Estimates, from a fitted model

What's the ML-estimated band gap E_g of ScNd0.07La0.93O3? It's 5.86 eV. Answer: the room-temperature ML-estimated volume per atom of KLa2O6Te is 15.59 Å³ per atom. For comparison, Te3ZnZr has an ML-estimated formation enthalpy per atom of -0.9 eV/atom. Ge0.79Sn0.21 sample notes — ML-estimated polycrystalline bulk modulus should be 88 gigapascals.